Approximate values: calculated results with some random noise added.

We report the approximate r²SCAN minimum energy found with respect to the nearest pair for charge -2 and defect–defect distance 4.47 Å for the nitrogen–lanthanum complex (NO–LaZr) in monoclinic ZrO2 (P21/c) as -0.03 eV.
With exchange and correlation described by approximate r²SCAN, the minimum energy found with respect to the nearest pair for charge +3 and defect–defect distance 4.03 Å for the vacancy–fluorine complex (VO–FO) in monoclinic ZrO2 (P21/c) is about 0.02 eV.
Our approximate r²SCAN estimate of the minimum energy found with respect to the nearest pair for charge +1 and defect–defect distance 5.45 Å for the antimony–carbon complex (SbSi–CSi) in diamond cubic Si (Fd-3m) is -0.25 eV.
Using approximate r²SCAN, we find that the minimum energy found with respect to the nearest pair for charge -2 and defect–defect distance 4.37 Å for the nitrogen–magnesium complex (NO–MgAl) in θ-Al2O3 (C2/m) is about -0.97 eV.
Next is the nitrogen–aluminum complex (NO–AlHf) in HfZrO4 (Pc, ordered arrangement of the alloy atoms), where approximate r²SCAN puts the minimum energy found with respect to the nearest pair for charge -2 and defect–defect distance 4.2 Å at about -0.1 eV.
In the approximate r²SCAN description of As on Si's site next to Pt on Si's site in diamond cubic Si (Fd-3m), the minimum energy found with respect to the nearest pair for charge -1 and defect–defect distance 3.85 Å is about 0.2 eV.
The table lists the approximate r²SCAN minimum energy found with respect to the nearest pair for charge -1 and defect–defect distance 4.46 Å for the strontium–fluorine complex (SrHf–FO) in o-HfO2 (Pca21) as 0.54 eV.
For reference, the approximate r²SCAN minimum energy found with respect to the nearest pair for charge +1 and defect–defect distance 2.52 Å for B on C's site next to S on C's site in C (Fd-3m) is about 0.9 eV.
The approximate r²SCAN number for the minimum energy found with respect to the nearest pair for charge -2 and defect–defect distance 4.36 Å of the scandium–boron complex (ScSi–BSi) in 4H-SiC is about 0.00 eV.
As for the sulfur–aluminum complex (SSi–AlSi) in diamond cubic Si, the minimum energy found with respect to the nearest pair for charge +1 and defect–defect distance 4.52 Å with approximate r²SCAN comes out at about 0.98 eV.
The minimum energy found with respect to the nearest pair for charge +3 and defect–defect distance 4.55 Å obtained with approximate r²SCAN for F on O's site next to a vacancy of O in cubic Y2O3 (Ia-3) is about 0.49 eV.
In this work, the minimum energy found with respect to the nearest pair for charge +2 and defect–defect distance 3.65 Å for the titanium–chlorine complex (TiGa–ClO) in β-Ga2O3 at the approximate r²SCAN level is about -0.51 eV.
When Ge on Si's site next to P on C's site in 4H-SiC (P63mc) is treated with approximate r²SCAN, the minimum energy found with respect to the nearest pair for charge +1 and defect–defect distance 3.61 Å is about -0.4 eV.
For the minimum energy found with respect to the nearest pair for charge +1 and defect–defect distance 4.78 Å of the vacancy–magnesium complex (VO–MgIn) in bixbyite In2O3, approximate r²SCAN yields 0.43 eV.
With exchange and correlation described by approximate r²SCAN, the minimum energy found with respect to the nearest pair for charge -4 and defect–defect distance 4.43 Å for C on O's site next to Mg on Hf's site in HfZrO4 (Pc, an ordered alloy) is about -0.60 eV.
The value we adopt for the approximate r²SCAN minimum energy found with respect to the nearest pair for charge +1 and defect–defect distance 4.87 Å of the vacancy–aluminum complex (VO–AlHf) in m-HfO2 is 0.52 eV.
